| Crystal | Symmetry | Theory | Predicted VBM–CBM gap [eV] |
|---|---|---|---|
| zinc iron sulfide (ZnFeS2) | P21/c | ML-r2SCAN | 0.68 |